Surrogate-model predictions

| Compound | Method | Remark | Work of separation [J/m²] |
|---|---|---|---|
| TiTc(100) grown on Mn3Ga(001) | estimated r2SCAN+rVV10 | - | 4.4 |
| Pd2B(010) grown on NaInS2(10-14) | estimated r2SCAN+rVV10 | this method failed a lab check: work of separation | 1 |
| P-6m2 TaN(10-10) on P4/nmm CaHI(001) | estimated r2SCAN+rVV10 | this method failed a lab check: work of separation | 0.3 |
| R-3 BiI3(01-12) on Fm-3m PbS(111) | estimated r2SCAN+rVV10 | - | 0.3 |
| Ti2AlC(0001) grown on cobalt aluminide (100) | estimated r2SCAN+rVV10 | - | 5.8 |
| hexagonal niobium nitride (10-10) grown on SrSn(111) | estimated r2SCAN+rVV10 | - | 1.4 |
| tellurium(10-10) grown on lanthanum oxychloride (001) | estimated r2SCAN+rVV10 | - | 0.2 |
| copper scandium oxide (10-10) grown on tin diselenide (0001) | estimated r2SCAN+rVV10 | - | 0.4 |
| chromium aluminum carbide (0001) grown on titanium digermanide (111) | estimated r2SCAN+rVV10 | - | 3.9 |
| Pbam Ru5Si3(010) on I4/mmm Hf3Te2(001) | estimated r2SCAN+rVV10 | - | 1.2 |
| YGe3(010) grown on Pt2Si3(10-10) | estimated r2SCAN+rVV10 | - | 2.5 |
| platinum(001)/rock salt-structured hafnium carbide (110) interface | estimated r2SCAN+rVV10 | this method has passed no lab check, and failed one on pairs that react | 5.2 |
| Zr5Te6(10-10) grown on LaPb3(111) | estimated r2SCAN+rVV10 | - | 1 |
| zirconium dodecaboride (111) grown on holmium monosulfide (100) | estimated r2SCAN+rVV10 | - | 2.3 |
| titanium(III) oxide (01-12) grown on chromia(01-12) | estimated r2SCAN+rVV10 | this method failed a lab check: work of separation | 3.6 |
| CaTi2O4(001) grown on Ta3B2(110) | estimated r2SCAN+rVV10 | - | 2.6 |
| tantalum nitride (10-11) [P-62m] grown on silicon(110) | estimated r2SCAN+rVV10 | this method failed a lab check: work of separation | 2.8 |
| cobalt(0001)/scheelite-structured calcium tungstate (112) interface | estimated r2SCAN+rVV10 | this method failed a lab check: a work of adhesion's change between two substrates | 0.8 |
| P-6m2 MoP(10-10) on Fm-3m LaMg3(111) | estimated r2SCAN+rVV10 | - | 3 |
| molybdenum(110) grown on palladium ditelluride (0001) | estimated r2SCAN+rVV10 | - | 2.6 |
| Im-3m Li(110) on P21/c LaVO4(001) | estimated r2SCAN+rVV10 | this method failed a lab check: work of separation | 1.5 |
| P4/mbm Nb3Si2(110) on Fm-3m Ni(110) | estimated r2SCAN+rVV10 | - | 5.2 |
| molybdenum digermanide (101) grown on MgTe2O5(001) | estimated r2SCAN+rVV10 | this method failed a lab check: work of separation | 1 |
| I41md TaP(001) on R-3m Ba2PCl(10-14) | estimated r2SCAN+rVV10 | this method failed a lab check: work of separation | 1.8 |